Estimates, from a fitted model

For each compound: ML-estimated band gap [electronvolts]; ML-estimated polycrystalline shear modulus [GPa]; ML-estimated formation enthalpy [eV per atom]; ML-estimated melting point [kelvin]
RbPrO2: 4.42 41 -2.86 1996
PRuSe: 1.10 110 -0.59 1605
Si4Se9: 1.74 7.2 -0.56 879
GdCu3V4O12: 0.40 100 -2.22 1566
Pm-3m BaSn0.8Ga0.2O3: 3.36 90 -2.58 1939
P6/mmm YSiO: 0.91 65 -2.39 1984
BaZr0.85Ga0.15O3: 4.78 90 -3.55 2389
EuCdSnS4: 2.22 19 -1.17 1256
InBe3As3: 0.99 49 -0.24 1424
P63mc Cr0.0092In0.13Al0.64B0.2208N: 4.15 110 -1.24 2039
CsAl2AgSe4: 2.62 11 -1.08 1146
Zn0.15Cd2.85As2: 0.29 20 -0.13 1007
Tl2InBiTe4: 0.43 15 -0.31 901
Cd5Sb3NbO15: 3.36 61 -1.75 1609
FePd2S4: 0.59 27 -0.42 1024
Cs1.84K0.16NaScI6: 2.98 6.9 -1.61 882
Re0.9Ru0.1O2: 0.69 110 -1.55 1828
Cd0.2Hg0.8Bi4Pb2S9: 1.10 21 -0.38 1017
FeSrAsO: 0.37 40 -1.65 1542
NdB4H3O9: 6.16 33 -2.47 928
Mg3Al2N4: 4.34 90 -1.24 1969
I2CCl2: 2.90 4.7 0.04 317
Ca3Ga2P4: 1.64 36 -1.01 1555
EuCa3Fe4O12: 0.85 90 -2.38 1662
CuAuBr4: 1.40 6.7 -0.35 498
La0.2Al0.8VO4: 3.07 50 -2.86 1452
BaK2SnSe4: 2.55 12 -1.36 1207
MgW0.35Mo0.65O4: 4.20 40 -2.46 1432
Ga3LuSe6: 2.23 21 -1.09 1303
Ba3Tm2Se5Cl2: 2.60 23 -2.36 1621
P-4n2 Zn3P2S7.75Se0.25: 2.97 21 -0.65 1077
K6Sc8Cd3Te14Ge2: 0.98 17 -1.17 1342